Machine-learning estimates, not calculations

Task: estimate the ML-estimated r2SCAN+rVV10 result for Pnma Ru2Si(001) on Pm-3m RuAl(100).
Answer: work of separation W_sep 5 J/m2

Q: What does ML-estimated r2SCAN+rVV10 give for the hexagonal MnAs(10-10)/cubic Ag2O(110) interface (remark: this method failed a lab check: work of separation)?
A: The work of separation W_sep is 1.7 J/m2.

Q: What does ML-estimated r2SCAN+rVV10 give for the cubic CdF2(111)/cubic GaN(110) interface?
A: The work of separation W_sep is 1.6 J/m2.

Q: What does ML-estimated r2SCAN+rVV10 give for the C15 LuIr2(110)/monoclinic Pt5Se4(001) interface?
A: The work of separation W_sep is 2.5 J/m2.

Q: What does ML-estimated r2SCAN+rVV10 give for the bcc Nb(111)/orthorhombic Fe3C(010) interface?
A: The work of separation W_sep is 4.7 J/m2.

Q: What does ML-estimated r2SCAN+rVV10 give for the orthorhombic ZrGeTe4(010)/monoclinic LaTaO4(100) interface?
A: The work of separation W_sep is 0.3 J/m2.

Q: What does ML-estimated r2SCAN+rVV10 give for the cubic VH2(111)/antifluorite Na2O(110) interface (remark: this method failed a lab check: work of separation)?
A: The work of separation W_sep is 1 J/m2.

Q: What does ML-estimated r2SCAN+rVV10 give for Fdd2 PtF4(010) on P4/nmm PbClF(001)?
A: The work of separation W_sep is 0.3 J/m2.

Q: What does ML-estimated r2SCAN+rVV10 give for the hcp Er(10-10)/cubic RbF(100) interface (remark: this method failed a lab check: work of separation)?
A: The work of separation W_sep is 0.5 J/m2.

Q: What does ML-estimated r2SCAN+rVV10 give for the cubic LaRh2(100)/tetragonal TiAl3(001) interface?
A: The work of separation W_sep is 4.2 J/m2.

Task: estimate the ML-estimated r2SCAN+rVV10 result for Ni(001) on TiSi2(010) (C49 structure) (remark: this method has passed no lab check, and failed one on pairs that react).
Answer: work of separation W_sep 4.3 J/m2

Q: What does ML-estimated r2SCAN+rVV10 give for the tetragonal VNi3(001)/monoclinic InTaO4(010) interface (remark: this method failed a lab check: work of separation)?
A: The work of separation W_sep is 3 J/m2.